Surrogate-model predictions

{"compound": "LaBi (100) on Hf₂Si (001)", "method": "ML-predicted r2SCAN+rVV10", "W_sep [J m-2]": 2.2}